## a-NiLaTaTe (atomic ratio Ni:La:Ta:Te = 56:24:12:8)
ML-r²SCAN results
remark: a learned potential made the glass
density: 8.71 g cm⁻³

## a-In16.4B13.6Ga10O60
ML-r2SCAN+rVV10 results
remark: a learned potential made the glass
density: 5.14 g cm⁻³

## a-Sn18.6In8.8Zn5.1Hf4O63.5
ML-r2SCAN+rVV10 results
remark: a learned potential made the glass
density: 6.92 g cm⁻³

## amorphous As57Zn23Si20 oxide
ML-r2SCAN+rVV10 results
remark: a learned potential made the glass
density: 3.92 g cm⁻³

## amorphous Te51Sn36Si13 oxide
ML-r2SCAN+rVV10 results
remark: a learned potential made the glass
density: 5.40 g cm⁻³

## amorphous Zr84Si16 oxide
ML-r2SCAN+rVV10 results
remark: a learned potential made the glass
density: 5.02 g cm⁻³

## a-GeSiTeS (atomic ratio Ge:Si:Te:S = 37:16:28:19)
ML-r2SCAN+rVV10 results
remark: a learned potential made the glass
density: 4.28 g cm⁻³

## a-Ti18.7Nb12.5O68.8
ML-r2SCAN+rVV10 results
remark: a learned potential made the glass
density: 4.20 g cm⁻³

## a-GaAsSe (atomic ratio Ga:As:Se = 5:14:81)
ML-r2SCAN+rVV10 results
remark: a learned potential made the glass
density: 4.34 g cm⁻³

## amorphous Zr4Ni alloy
ML-r²SCAN results
remark: a learned potential made the glass
density: 6.86 g cm⁻³

## a-GeSiSbSe (atomic ratio Ge:Si:Sb:Se = 21:11:29:39)
ML-r2SCAN+rVV10 results
remark: a learned potential made the glass
density: 4.80 g cm⁻³

## amorphous Ge28Se48S24
ML-r2SCAN+rVV10 results
remark: a learned potential made the glass
density: 3.61 g cm⁻³

## a-Hf16.7Zr13.7Ge3O66.7
ML-r2SCAN+rVV10 results
remark: a learned potential made the glass
density: 7.41 g cm⁻³

## a-In18.1Nb9.4Si7.3O65.2
ML-r2SCAN+rVV10 results
remark: a learned potential made the glass
density: 5.29 g cm⁻³

## a-Si15.3Al10.8Mg8.3Li7O58.6
ML-r2SCAN+rVV10 results
remark: a learned potential made the glass
density: 2.63 g cm⁻³

## a-In17.3Hf12W2.8Sn3.2O64.7
ML-r2SCAN+rVV10 results
remark: a learned potential made the glass
density: 7.75 g cm⁻³